Machine-learning estimates, not calculations

compound & functional & remark & ideal work of separation [J m-2] \\
\hline
RuO$_{2}$(100) [P4$_{2}$/mnm]/YPo(100) [Fm$\bar{3}$m] interface & surrogate r²SCAN+rVV10 & - & 3.01 \\
Nb$_{5}$N$_{6}$(0001) [P6$_{3}$/mcm]/Ca$_{2}$V$_{2}$O$_{7}$(001) [P$\bar{1}$] interface & surrogate r²SCAN+rVV10 & this method failed a lab check: work of separation & 2.26 \\